These calculated values have been blurred a little, so none is exact.

Going by approximate DFT-r2SCAN, the free energy of segregation to grain boundaries for Ni alloyed with Mg (T = 600 K) should be -0.40 eV.
What does approximate DFT-r2SCAN give for the free energy of segregation to grain boundaries of Al alloyed with Sr (T = 500 K)? -1.77 eV.
For Cu alloyed with H (T = 850 K), the free energy of segregation to grain boundaries at the approximate DFT-r2SCAN level of theory is about -0.17 eV.
Density functional theory with approximate DFT-r2SCAN puts the free energy of segregation to grain boundaries for Ag in W at 800 K at -1.4 eV.
Turning to Au alloyed with Ti (T = 750 K), the approximate DFT-r2SCAN free energy of segregation to grain boundaries amounts to about -0.3 eV.
Here the free energy of segregation to grain boundaries for Ni alloyed with Pt (T = 550 K) is given by approximate DFT-r2SCAN as about -0.40 eV.
Property: free energy of segregation to grain boundaries; system: Al in Ti at 800 K; approximate DFT-r2SCAN value: -0.4 eV.
Checked the approximate DFT-r2SCAN free energy of segregation to grain boundaries for Ru alloyed with I (T = 450 K) and got about -1.38 eV.
[approximate DFT-r2SCAN] The free energy of segregation to grain boundaries for Ge in Ta at 650 K is -0.9 eV.
When Ta alloyed with Na (T = 500 K) is treated with approximate DFT-r2SCAN, the free energy of segregation to grain boundaries is -0.80 eV.
The approximate DFT-r2SCAN value of the free energy of segregation to grain boundaries for B in Mo at 600 K is -3.1 eV.
Our approximate DFT-r2SCAN estimate of the free energy of segregation to grain boundaries for Zn in Ir at 900 K is about -0.13 eV.
The free energy of segregation to grain boundaries obtained with approximate DFT-r2SCAN for Pt alloyed with Br (T = 500 K) is about -1.02 eV.
Approximate DFT-r2SCAN free energy of segregation to grain boundaries for Au alloyed with Mn (T = 750 K): about -0.19 eV.
Within the approximate DFT-r2SCAN approximation, the free energy of segregation to grain boundaries for Al alloyed with Ir (T = 850 K) takes the value -0.43 eV.
Density functional theory with approximate DFT-r2SCAN puts the free energy of segregation to grain boundaries for lanthanum in hexagonal close-packed cobalt at 500 K at about -0.83 eV.
For the free energy of segregation to grain boundaries of Au alloyed with La (T = 750 K), approximate DFT-r2SCAN yields about -0.9 eV.
At the approximate DFT-r2SCAN level, the free energy of segregation to grain boundaries for Au alloyed with Tc (T = 500 K) is about -0.02 eV.
